Neural-network predictions for possibly hypothetical materials (not calculations).

ML-r2SCAN+rVV10 with HSE06 band edges run on monolayer ZrS3 on Au(110) (remark: this method failed a lab check) finished: electron barrier = 0.11 eV
ML-HSE06 hybrid DFT run on amorphous AsSbTeSe (atomic ratio As:Sb:Te:Se = 26:10:38:26) (remark: a learned potential made the glass) finished: estimated gap without tail states = 1.52 eV
ML-r2SCAN with hybrid band edges run on amorphous Y2Si2O7 on 4H-SiC (remark: a learned potential made the glass; this method failed a lab check) finished: electron barrier = 1.56 eV
ML-r2SCAN+rVV10 run on ScAl3(111)/RbYS2(10-14) stack (remark: this method failed a lab check) finished: work of separation = 0.69 J/m²
ML-HSE06 hybrid DFT run on AgIn3Te2Se3 (P1) finished: estimated band gap = 1.31 eV
an ML model of a dielectric-dependent hybrid + spin-orbit coupling run on β-Al1.5Ga0.5O3/β-AlGaO3 on β-Al1.5Ga0.5O3(010) (remark: this method failed a lab check) finished: electron barrier from the first layer into the second = -0.42 eV
ML-HSE06 hybrid DFT run on LiRe2SiS5 (Cm) finished: electronic permittivity = 7.97
ML-r2SCAN meta-GGA run on SrAg6Al2 (P4/mmm), (100) face finished: surface energy = 1.00 J/m2
ML-r2SCAN+rVV10 run on sodium bromide (Fm-3m) finished: estimated band gap = 4.93 eV
ML-r2SCAN+rVV10 with HSE06 band edges run on manganese monosulfide (P63mc), S interstitial (remark: further charges may be stable) finished: transition level above valence band (+1/0) = 0.54 eV
ML-r2SCAN meta-GGA run on Y4ScTl3Pb2 (P-3m1) finished: bulk modulus = 61 GPa
ML-r2SCAN+rVV10 run on amorphous Hf81Al12Mg7 oxynitride with 18% N (remark: a learned potential made the glass) finished: formation energy = -3.25 eV/atom
ML-r2SCAN+rVV10 run on amorphous Zr46Sc34Pb20 oxide (remark: a learned potential made the glass) finished: density = 5.71 g/cm³
ML-HSE06 + spin-orbit coupling run on InGaAs (In content 6.25%)/V heterostructure on a (001) InP substrate (remark: this method failed a lab check) finished: hole barrier from the first layer into the second = 0.56 eV
an ML model of a learned potential run on amorphous Sc58Sb42 oxide finished: density = 4.27 g/cm³
an ML model of a dielectric-dependent hybrid + spin-orbit coupling run on β-(Al0.25Ga0.75)2O3/β-(Al0.625Ga0.375)2O3 heterostructure on a (−201) β-Ga2O3 substrate (remark: this method failed a lab check) finished: hole barrier from the first layer into the second = 0.25 eV
ML-r2SCAN+rVV10 run on Sc3AsTe2 (Immm), (105) face finished: work function = 3.38 eV
ML-r2SCAN meta-GGA run on LaPa7O19 (C2221) (remark: without LO-TO splitting) finished: highest zone-center phonon frequency = 724 cm-1
ML-r2SCAN+rVV10 run on P4mm PbTiO3(100) on P-3m1 HfTe2(0001) (remark: this method failed a lab check) finished: work of separation = 0.41 J/m²
ML-r2SCAN meta-GGA run on Ag4P2S7 (C2/c) finished: static dielectric constant = 9.9
ML-r2SCAN+rVV10 with HSE06 band edges run on PdSe2(001) on CaI2(0001) finished: valence offset (film less substrate) = 1.89 eV
ML-r2SCAN meta-GGA run on Ag2SiSe2S (Cmc21), (110) face, from the bulk band edges finished: ionization energy = 5.68 eV
ML-r2SCAN+rVV10 with HSE06 band edges run on R-3m NaErS2(10-14) on F-43m BeSe(100) (remark: 4f levels left out) finished: valence offset (film less substrate) = -1.27 eV
ML-r2SCAN meta-GGA run on ZrTa5C10 (Amm2) finished: shear modulus = 183 GPa